Estimates, from a fitted model

For each compound: ML-estimated energy gap [eV]; ML-estimated volume per atom [Å³ per atom]; ML-estimated formation enthalpy [eV/atom]
Sr3Sb2CuO9 2.73 12.9 -2.3
CuGa0.27In0.73Se2 1.13 24 -0.53
K3SbTe4 1.19 38 -0.77
Na2Si2Hg3O8 3.32 13.6 -1.8
Bi2Pb3O6 2.47 18.7 -1.2
KDy(IO3)4 4.19 16.2 -1.0
CsBeI3 4.75 41 -1.2
AgLaGeS4 2.85 23 -1.2